{"formula": "tetragonal Hf2Ge(112) on a monoclinic Y2SiO5(11-1) substrate", "xc": "ML-r²SCAN+rVV10 with HSE06 band edges", "remark": "this method failed a lab check", "Schottky barrier height for electrons [eV]": 1.55}
{"formula": "Al(100) contact to 1L-ZrS3", "xc": "ML-r²SCAN+rVV10", "unrelaxed W_sep [J m⁻²]": 0.70}
{"formula": "AlSn/amorphous HfSiO4 interface", "xc": "ML-r²SCAN", "remark": "a learned potential made the glass", "rigid work of separation [J m⁻²]": 0.71}
{"formula": "amorphous Ti19.5La16.6O63.9", "xc": "ML-r²SCAN+rVV10", "remark": "a learned potential made the glass", "mass density (ρ) [g/cm³]": 5.19}